# Machine-learning estimates for real and hypothetical materials (not calculations)

Calculations on BaLu6O4(NbO4)4 (P-1, No. 2) with ML-DFT-r2SCAN yield an effective mass (holes) of 6.4 m0.
Calculations on Ti11SiO24 (C2, No. 5) with ML-r2SCAN+U yield an effective mass (holes) of 4.8 m0.
Calculations on C12H17NGe3S (P-1, No. 2) with ML-r2SCAN+rVV10 yield an effective mass (holes) of 7.1 m0.
Calculations on Sr3Ce2ThCr3N12 (P21/c, No. 14) with ML-DFT-r2SCAN yield an effective mass (holes) of 3.4 m0.
With ML-r2SCAN+rVV10, we obtain for K2NaIrBr6 (R-3) an effective mass (holes) of 3.5 m0.
Calculations on ordered K0.2Na0.8Br (P1, No. 1) with ML-r2SCAN+rVV10 yield an effective mass (holes) of 3.4 m0.
Calculations on K2Sr3Fe5Si6O22 (P-1, No. 2) with ML-r2SCAN+U yield an effective mass (holes) of 39 m0.
Calculations on In3CrO6 (R-3) with ML-r2SCAN+U yield an effective mass (holes) of 6.5 m0.
With ML-r2SCAN+U, we obtain for Rb3NaFe2O8 (P1) an effective mass (holes) of 17.4 m0.
With ML-r2SCAN+rVV10, we obtain for tribarium diarsenide (Ba3As2) (P-3m1, No. 164) an effective mass (holes) of 0.45 m0.
With ML-DFT-r2SCAN, we obtain for Ba4Y11O20F (Cmc21, No. 36) an effective mass (holes) of 6.3 m0.
With ML-DFT-r2SCAN, we obtain for Lu4C3 (I-43d, No. 220) an effective mass (holes) of 0.273 m0.
With ML-r2SCAN+rVV10, without spin-orbit coupling, averaged at 300 K, over all directions, we obtain for Cs12Ge2PtI9 (P21/c, No. 14) a mean hole effective mass m_h* of 5.8 m0.
With ML-r2SCAN+U, we obtain for AgV2(Sb2O7)2 (P1, No. 1) an effective mass (holes) of 7.8 m0.
Calculations on KSrBiTeO6 (P-1, No. 2) with ML-DFT-r2SCAN yield an effective mass (holes) of 0.91 m0.
Calculations on Tl2SrSe2 (R-3m) with ML-DFT-r2SCAN yield an effective mass (holes) of 0.36 m0.